Estimated by a model fitted to DFT

HfZrO4 in Pc, Cu occupying one Hf site and Sr at a site normally held by Hf side by side, an ordered alloy | estimated HSE06 | Fermi-level-dependent binding energy at the host's own trapped hole's level 0.77 eV
InGaZnO4 in P2/m, vacancy left by a missing In atom directly beside the Si_O substitutional defect, an ordered alloy | ML-predicted HSE06 | defect-pair binding energy for Si_O(+4) + v_In(-3) → Si_O–v_In(+1) 5.95 eV
monoclinic HfO2 in P21/c, Si at a Hf site paired with interstitial C | ML-HSE06 | charge-conserving binding energy for Si_Hf(-1) + C_i(-2) → Si_Hf–C_i(-3) 1.39 eV
bulk 2H-WS2, complex of a Ti atom occupying a W site and a V_S vacancy | ML-estimated HSE06 | binding energy of the -1 complex 0.34 eV